{"compound": "copper(100)–palladium diselenide monolayer interface", "method": "ML-r2SCAN+rVV10", "unrelaxed work of separation [J/m²]": 2.01}